Values estimated by a neural network for possibly hypothetical materials:

| formula | theory | remark | result |
|---|---|---|---|
| a-Al₂₀.₈Si₉.₄Mg₇.₅Ti₁.₆O₆₀.₇ | ML-r2SCAN | a learned potential made the glass | estimated E_gap (incl. tail states) 3.5 eV |
| amorphous As21Ga24Se55 | ML-r2SCAN+D3 | a learned potential made the glass | estimated E_g excluding tail states 1.7 eV |
| a-Al₁₄.₂Si₉.₃Ta₉La₂.₁O₆₅.₅ | ML-r2SCAN | a learned potential made the glass | estimated E_gap (incl. tail states) 3.9 eV |
| a-Zn₂₇.₃Si₁₆.₇O₄₆.₅N₉.₅ | ML-r2SCAN | a learned potential made the glass | estimated E_gap (incl. tail states) 2.6 eV |
| amorphous Sb65Ta29Al6 oxide | ML-HSE06 | a learned potential made the glass | estimated E_gap (incl. tail states) 3.9 eV |
| amorphous gallium-germanium-sulfur (8 at.% Ga, 41 at.% Ge and 51 at.% S) | ML-r2SCAN+D3 | a learned potential made the glass | estimated E_g excluding tail states 1.7 eV |
| amorphous lead-selenium (36 at.% Pb and 64 at.% Se) | ML-HSE06 | a learned potential made the glass | estimated E_g excluding tail states 1.6 eV |
| a-Si₂₃.₆La₁₄.₄O₄₈.₃N₁₃.₆ | ML-HSE06 | a learned potential made the glass | estimated E_gap (incl. tail states) 4.5 eV |
| amorphous gallium-arsenic-selenium-sulfur (15 at.% Ga, 12 at.% As, 54 at.% Se and 19 at.% S) | ML-r2SCAN+D3 | a learned potential made the glass | estimated E_g excluding tail states 1.4 eV |
| amorphous germanium-selenium-sulfur (11 at.% Ge, 26 at.% Se and 63 at.% S) | ML-r2SCAN+D3 | a learned potential made the glass | estimated E_g excluding tail states 2.2 eV |
| amorphous germanium-tellurium (41 at.% Ge and 59 at.% Te) | ML-r2SCAN+D3 | a learned potential made the glass | estimated E_g excluding tail states 0.9 eV |
| a-Si₃₄.₅Al₁.₉Y₁.₅O₃₇.₉N₂₄.₂ | ML-r2SCAN | a learned potential made the glass | estimated E_gap (incl. tail states) 3.5 eV |
| a-La₂₀.₈Al₁₉.₂O₆₀ | ML-r2SCAN | a learned potential made the glass | estimated E_gap (incl. tail states) 4.0 eV |
| amorphous As68Y24Sc8 oxynitride with 23% N | ML-HSE06 | a learned potential made the glass | estimated E_gap (incl. tail states) 3.7 eV |
| a-Si₁₅.₈Al₁₀.₇La₁₀.₃O₆₃.₂ | ML-HSE06 | a learned potential made the glass | estimated E_gap (incl. tail states) 5.7 eV |
| amorphous germanium-silicon-tellurium-selenium (41 at.% Ge, 31 at.% Si, 10 at.% Te and 18 at.% Se) | ML-HSE06 | a learned potential made the glass | estimated E_g excluding tail states 1.6 eV |